Compound; Symmetry; System; Theory; Total energy change on exchanging the positions of two nearby atoms [eV]
SnCoLa; Pnma, no. 62; Co/Sn site exchange, charge: 0; ML-r2SCAN; 1.67
RuZrP; F4̄3m, no. 216; P/Zr site exchange, charge: 0; ML-r2SCAN; 2.44
In₉Ni₄Sm₁₁; Cmmm, no. 65; In/Ni site exchange, charge: 0; ML-r2SCAN; 1.43
Ru₂EuP₂; I4/mmm, no. 139; P/Ru site exchange, charge: 0; ML-r2SCAN; 4.25